Surrogate-model predictions

CsCl-type TbZn(110) with a tetragonal Ti5Se4(100) overlayer by estimated r2SCAN+rVV10 -> separation work 1.8 J/m²
P4/mmm MnPd(101) on P6/mmm VB2(10-12) by estimated r2SCAN+rVV10 -> separation work 3.6 J/m²
hexagonal Sr(0001) with a TiSi2(010) (Fddd) overlayer by estimated r2SCAN+rVV10 -> separation work 1.9 J/m²
hcp Os(0001) with a tetragonal CoPt(101) overlayer by estimated r2SCAN+rVV10 -> separation work 5.3 J/m²
Cu(111)/Co-ended CoSi(111) interface by estimated r2SCAN+rVV10 (remark: this method has passed no lab check, and failed one on pairs that react) -> ideal work of separation (W_sep) 2.9 J/m²
Fm-3m PtIn2(111) on Cmcm Nb2B3(010) by estimated r2SCAN+rVV10 -> separation work 2.7 J/m²
P6/mmm LaCu2(0001) on R-3m PdCoO2(01-15) by estimated r2SCAN+rVV10 -> separation work 3.8 J/m²
AuCu3-type TmIn3(111) with an A15 Nb3Te(111) overlayer by estimated r2SCAN+rVV10 -> separation work 2.6 J/m²
tetragonal Cu2CdSiTe4(110) with a cubic FeRh(110) overlayer by estimated r2SCAN+rVV10 (remark: this method failed a lab check: work of separation) -> separation work 1.7 J/m²
R-3m PtCoO2(01-12) on Fd-3m ZnGa2O4(100) by estimated r2SCAN+rVV10 (remark: this method failed a lab check: work of separation) -> separation work 2.1 J/m²
cubic Si(100) with a hexagonal FeSn(10-10) overlayer by estimated r2SCAN+rVV10 (remark: this method failed a lab check: work of separation) -> separation work 2.1 J/m²
Os(0001)/PtSi(210) interface by estimated r2SCAN+rVV10 (remark: this method has passed no lab check, and failed one on pairs that react) -> ideal work of separation (W_sep) 3.7 J/m²